Estimated by a model fitted to DFT

Formula, System, Functional, Remark, ε(0/-) − Ev [eV]
α-alumina, cadmium substituting for aluminum next to yttrium substituting for aluminum, estimated hybrid DFT (HSE06), shallow levels aren't counted, 1.23